Estimated by a model fitted to DFT

surrogate r2SCAN+rVV10 predicts that the fcc Cu(110)/L12 NbRh3(110) interface has a work of separation of 3.85 J/m2.

surrogate r2SCAN+rVV10 gives the monoclinic NbAs2(10-1)/Ruddlesden-Popper Ba2ZrS4(001) interface (remark: this method failed a lab check: work of separation) a work of separation of 0.56 J/m2.

surrogate r2SCAN+rVV10 predicts that P-3m1 ZrSe2(0001) on P21/c As2S3(010) has a work of separation of 0.23 J/m2.

surrogate r2SCAN+rVV10 gives the cubic ZrB12(111)/cubic TiIr3(111) interface a work of separation of 5.88 J/m2.

surrogate r2SCAN+rVV10 predicts that the hexagonal Zr(10-10)/L21 Co2FeAl(111) interface has a work of separation of 4.59 J/m2.

surrogate r2SCAN+rVV10 gives the rhombohedral Y2C(10-14)/β-NaN3(01-12) interface (remark: this method failed a lab check: work of separation) a work of separation of 0.88 J/m2.

surrogate r2SCAN+rVV10 predicts that the tetragonal TiGa3(001)/hexagonal Nb2AlC(0001) interface has a work of separation of 4.47 J/m2.

surrogate r2SCAN+rVV10 gives the tetragonal Mo5Si3(110)/orthorhombic CrB(111) interface a work of separation of 4.71 J/m2.

surrogate r2SCAN+rVV10 gives CoAl(110) on Ni2B(101) (remark: this method has passed no lab check, and failed one on pairs that react) a work of separation of 4.24 J/m2.

surrogate r2SCAN+rVV10 predicts that the tetragonal NbTe4(110)/monoclinic Ni5Ge3(100) interface has a work of separation of 1.69 J/m2.

surrogate r2SCAN+rVV10 gives Nb(110) on KMgF3(110) (cubic perovskite structure) (remark: this method failed a lab check: a work of adhesion's change between two substrates) a work of separation of 0.74 J/m2.

surrogate r2SCAN+rVV10 predicts that the fcc Pt(100)/orthorhombic LiC(011) interface (remark: this method failed a lab check: work of separation) has a work of separation of 2.39 J/m2.

surrogate r2SCAN+rVV10 gives the cubic InP(110)/tetragonal K2MgH4(001) interface a work of separation of 0.43 J/m2.

surrogate r2SCAN+rVV10 gives the cubic PbSe(100)/cubic CuBr(110) interface a work of separation of 0.26 J/m2.

surrogate r2SCAN+rVV10 predicts that P-6m2 TaN(10-11) on I41/amd Sn(110) has a work of separation of 2.83 J/m2.

surrogate r2SCAN+rVV10 predicts that P-421m BaSe3(101) on F-43m GaSb(111)B has a work of separation of 0.83 J/m2.

surrogate r2SCAN+rVV10 gives the orthorhombic Zr3AlN(010)/monoclinic Nb2Se(100) interface a work of separation of 3.31 J/m2.

surrogate r2SCAN+rVV10 predicts that the hexagonal NbN(10-10)/cubic V3Ge(110) interface has a work of separation of 3.83 J/m2.

surrogate r2SCAN+rVV10 predicts that P42/mnm CrO2(110) on Pnma TiB(001) has a work of separation of 5.44 J/m2.

surrogate r2SCAN+rVV10 predicts that the tetragonal CuAu(001)/CsCl-type SmRh(111) interface has a work of separation of 3.35 J/m2.

surrogate r2SCAN+rVV10 gives Fm-3m SnTe(111) on P63mc CdSe(0001)A a work of separation of 0.51 J/m2.

surrogate r2SCAN+rVV10 predicts that P63/mmc Sr(10-10) on Pmmn Cu3Ge(100) has a work of separation of 1.77 J/m2.

surrogate r2SCAN+rVV10 predicts that the trigonal MgBe2N2(0001)/hexagonal MoTe2(0001) interface has a work of separation of 0.35 J/m2.

surrogate r2SCAN+rVV10 predicts that the 413 MAX phase AlTi4N3(0001)/cubic SrTe(100) interface (remark: this method failed a lab check: work of separation) has a work of separation of 1.29 J/m2.